Rough figures, taken from calculations and perturbed at random

HfO2 [Pca21], first-neighbour pair formed by C substituting for O and Mg at a site normally held by Hf by approximate HSE06 (remark: the host may rearrange around Mg_Hf(0)) => neutral complex dissociation energy 5.65 eV
β-Ga2O3, vacancy left by a missing Ga atom directly beside F occupying one O site by approximate HSE06 (remark: the host may rearrange around v_Ga(-2); v_Ga can rearrange into a lower defect) => binding energy associated with F_O(+1) + v_Ga(-2) → F_O–v_Ga(-1) 2.05 eV
β-Si3N4, N monovacancy in the first coordination shell of the P_Si substitutional defect by approximate HSE06 (remark: P_Si–v_N can rearrange into a lower defect) => energy gain upon P_Si(-1) + v_N(-2) → P_Si–v_N(-3) 2.98 eV
rutile SnO2, Ta at a site normally held by Sn directly beside substitutional Al on the Sn site by approximate HSE06 => binding energy of the pair in charge state 0 0.52 eV
diamond-cubic Ge, C in place of one Ge atom next to a F_i interstitial by approximate HSE06 => binding energy with pair and constituents neutral 0.3 eV
hafnon, HfSiO4, F on O's site next to Ti on Hf's site by approximate HSE06 (remark: the host may rearrange around F_O(-1)) => complex binding energy for total charge -3 -0.96 eV
bulk hexagonal BN, nearest-neighbour configuration of C occupying one B site and one O atom in place of a host N atom by approximate HSE06 => binding energy (positive if they attract) (C_B(0) + O_N(0) → C_B–O_N(0)) 1.17 eV
4H-SiC, 1NN complex of substitutional C on the Si site with the Ti-on-Si substitution by approximate HSE06 => binding energy associated with C_Si(0) + Ti_Si(-1) → C_Si–Ti_Si(-1) 0.13 eV
InGaZnO4 [P2/m], N on the O sublattice adjacent to the N-on-O substitution, an ordered alloy by approximate HSE06 => binding energy (positive if they attract) (N_O(-1) + N_O(0) → N_O–N_O(-1)) -0.25 eV
α-Al2O3, complex of substitutional fluorine on the oxygen sublattice and an aluminum vacancy by approximate HSE06 (remark: the host may rearrange around F_O–v_Al(+1); v_Al can rearrange into a lower defect) => energy released by the reaction F_O(+1) + v_Al(0) → F_O–v_Al(+1) 0.98 eV
HfZrO4 [Pc], C on O's site next to Si on Hf's site, an ordered alloy by approximate HSE06 => binding energy of the +2 complex 2.72 eV
α-quartz SiO2, nearest-neighbor pair of a missing Si atom and As at a Si site by approximate HSE06 (remark: As_Si–v_Si(-5) can rearrange into a lower defect; the host may rearrange around As_Si–v_Si(-5); As_Si–v_Si(-5) may not be converged; v_Si(-4) may not be converged) => binding energy associated with As_Si(-1) + v_Si(-4) → As_Si–v_Si(-5) -1.06 eV
zinc-blende GaAs, nearest-neighbour pair of S occupying one As site and the Si-on-As substitution by approximate HSE06 => neutral-state association energy 1.9 eV
monoclinic ZrO2 [P21/c], nearest-neighbour configuration of N occupying one O site and the V_O defect by approximate HSE06 => complex binding energy, N_O(-1) + v_O(+1) → N_O–v_O(0) 0.42 eV
zinc-blende InP [F-43m], C_P substitutional defect adjacent to substitutional P on the In site by approximate HSE06 => association energy for C_P(-1) + P_In(+1) → C_P–P_In(0) 0.56 eV
diamond cubic Si, In_Si-Si_i complex by approximate HSE06 => association energy for In_Si(-1) + Si_i(+2) → In_Si–Si_i(+1) 0.85 eV
CuAu-I ordered InGaAs2, carbon atom occupying an arsenic site next to a silicon atom occupying a gallium site, an ordered alloy by approximate HSE06 (remark: C_As–Si_Ga(0) can rearrange into a lower defect) => binding energy of the pair in charge state 0 0.48 eV
wurtzite GaN, complex of the P-on-N substitution and the Ca_Ga substitutional defect at nearest-neighbour separation by approximate HSE06 (remark: Ca_Ga–P_N can rearrange into a lower defect) => reaction energy gain for Ca_Ga(0) + P_N(0) → Ca_Ga–P_N(0) 0.08 eV
diamond, As-on-C substitution and one C atom in an interstitial position on neighbouring sites by approximate HSE06 => pair binding energy (As_C(0) + C_i(-1) → As_C–C_i(-1)) 4.42 eV
ZnTe [F-43m], empty Te lattice site as a nearest neighbour of the Zn monovacancy by approximate HSE06 (remark: v_Te can rearrange into a lower defect) => binding energy (positive if they attract) (v_Te(0) + v_Zn(-2) → v_Te–v_Zn(-2)) 0.79 eV
litharge-type SnO, nearest-neighbor pair of an oxygen vacancy and an In_Sn substitution by approximate HSE06 => stabilization energy of the pair in In_Sn(-1) + v_O(0) → In_Sn–v_O(-1) 0.24 eV
wurtzite ZnO, Cu on Zn's site next to F on O's site by approximate HSE06 => binding energy when E_F lies at mid-gap 0.19 eV
zinc-blende SiGe [F-43m], substitutional Sb on the Si sublattice paired with Sn at a Ge site, an ordered alloy by approximate HSE06 (remark: Sn_Ge(0) can rearrange into a lower defect) => complex binding energy, Sb_Si(+1) + Sn_Ge(0) → Sb_Si–Sn_Ge(+1) -0.12 eV
anatase (TiO2), nearest-neighbor pair of a missing O atom and N at an O site by approximate HSE06 (remark: N_O–v_O(+1) is lower with its parts further apart; a level of N_O–v_O may be missing) => binding energy with pair and constituents neutral 2.14 eV
zircon-type ZrSiO4, P_Si-V_O pair by approximate HSE06 => binding energy (positive if they attract) (P_Si(+1) + v_O(+2) → P_Si–v_O(+3)) -1.47 eV
w-AlN, hafnium substituting for aluminum next to titanium replacing an aluminum atom by approximate HSE06 => binding energy (positive if they attract) (Fermi level at the valence band's top) -0.62 eV
bulk 2H-WSe2, nearest-neighbor pair of Cl in place of one Se atom and Cl in place of one Se atom by approximate HSE06 (remark: Cl_Se–Cl_Se(+2) has its parts in two layers) => binding energy with the Fermi level at mid-gap -0.12 eV
zinc-blende AlAs [F-43m], H interstitial beside a Te_As substitution by approximate HSE06 => binding energy associated with Te_As(+1) + H_i(-1) → Te_As–H_i(0) 0.59 eV
rutile GeO2, Al-on-Ge substitution in the first coordination shell of F on the O sublattice by approximate HSE06 => pair binding energy (Al_Ge(-1) + F_O(+1) → Al_Ge–F_O(0)) 0.89 eV
bixbyite Y2O3, one Hf atom in place of a host Y atom as a nearest neighbour of Hf on the Y sublattice by approximate HSE06 => defect-pair binding energy for Hf_Y(0) + Hf_Y(+1) → Hf_Y–Hf_Y(+1) -0.21 eV
tetragonal SrTiO3, nearest-neighbor pair of an O vacancy and a vacancy on the O site by approximate HSE06 (remark: sensitive to the host's soft mode; the perfect host can distort, which the reference lacks; v_O–v_O(+4) may not be converged) => binding energy with pair and constituents neutral -0.21 eV